In3Te2Se6O19 (space group C2/c) by ML-r2SCAN+rVV10 -> constant-volume specific heat (Cv, 298 K) 0.421 J/g·K